These calculated values have been blurred a little, so none is exact

According to approximate HSE06, In on Hf's site next to Si on Hf's site in monoclinic HfO2 in P21/c (remark: the host may rearrange around In_Hf–Si_Hf(+1)) has a transition level above valence band (+1/0) of 0.43 eV.